Rough figures, taken from calculations and perturbed at random.

Approximate r²SCAN predicts the activation barrier for 3D migration (upper bound) for interstitial Ta (Ta_i) diffusion in YOF (R-3m, rhombohedral, q = +2, unpaired electrons: 1) (remark: In r2SCAN the search met a form with two or more host atoms on other elements' sites, 2.2 eV under the path's top) to be 4.23 eV.
Estimated Em in the (0 1 0) plane (upper bound) for interstitial Br (Br_i) diffusion in HfZrO4 (Pc, ordered ferroelectric, q = -1) (remark: In r2SCAN a form with the displaced host atom further from the guest, or the host further rearranged, lies up to 0.6 eV below the lowest compact form) (approximate r²SCAN): 1.39 eV.
We report the approximate r²SCAN activation barrier for 3D migration (upper bound) for interstitial Hf (Hf_i) diffusion in BeO (P6_3mc, wurtzite, q = +2) as about 2.60 eV.
In this work, the activation barrier for 3D migration (upper bound) for interstitial Mn (Mn_i) diffusion in GeO2 (P4_2/mnm, rutile, q = +1, unpaired electrons: 4) (remark: At the lowest form or the saddle a carrier is only weakly bound, and spreads over much of the supercell) at the approximate r²SCAN level is about 1.68 eV.
For diffusion of Zr-site La via Zr vacancies in ZrO2 (P2_1/c, monoclinic, q = -5), the Em in the (1 0 0) plane (upper bound) expected from approximate r²SCAN is about 3.70 eV.
Applied to W migration by the interstitial mechanism in GaN (P63mc, wurtzite, charge +2, unpaired electrons: 2), approximate r²SCAN gives the activation barrier for 3D migration (upper bound) as about 1.2 eV.
Modelling interstitial Br (Br_i) diffusion in GeO2 (P4_2/mnm, rutile, q = +1) with approximate r²SCAN, one finds that the activation barrier for 3D migration (upper bound) is 0.9 eV.
Approximate r²SCAN predicts the activation barrier for 3D migration (upper bound) for interstitial Ag (Ag_i) diffusion in HfO2 (Pca2_1, polar orthorhombic, q = +1) to be 2.20 eV.
If you need the activation barrier for 3D migration (upper bound) for interstitial Zn (Zn_i) diffusion in AlN (q = +2), approximate r²SCAN gives 1.6 eV.
Within the approximate r²SCAN approximation, the activation barrier for 3D migration (upper bound) for diffusion of Ge-site Sn via Ge vacancies in GeO2 (P4_2/mnm, rutile, q = -4) takes the value about 2.6 eV.
Approximate r²SCAN | interstitial Mo (Mo_i) diffusion in ZrSiO4 (I4_1/amd, zircon-type, q = +2, unpaired electrons: 2) | activation barrier for 3D migration (upper bound) | about 3.6 eV
If approximate r²SCAN is used for interstitial Ag (Ag_i) diffusion in SiO2 (P3_221, α-quartz, q = +1), the resulting activation barrier for 3D migration (upper bound) is 1.2 eV.
The approximate r²SCAN activation barrier for 3D migration (upper bound) for diffusion of O-site C via O vacancies in ZrSiO4 (I4_1/amd, zircon-type, q = 0) (remark: In r2SCAN a form with the empty site further from the guest, or the host further rearranged, lies up to 0.8 eV below the lowest compact form) is about 2.35 eV.
Next is interstitial W (W_i) diffusion in InGaZnO4 (P2/m, ordered crystalline, q = +4) (remark: In r2SCAN a form with the displaced host atom further from the guest, or the host further rearranged, lies up to 0.8 eV below the lowest compact form), where approximate r²SCAN puts the Em in the (0 0 1) plane (upper bound) at 1.63 eV.
Approximate r²SCAN puts the activation barrier for 3D migration (upper bound) for Hf migration by the interstitial mechanism in YOF (R-3m, rhombohedral, charge +2, unpaired electrons: 2) (remark: If the spin changes on the way, to 0 unpaired electrons, the barrier in r2SCAN could be as low as 3.91 eV) at 4.04 eV.
If you need the activation barrier for 3D migration (upper bound) for Ti migration by the interstitial mechanism in HfO2 (P21/c, monoclinic, charge +4), approximate r²SCAN gives 2.6 eV.
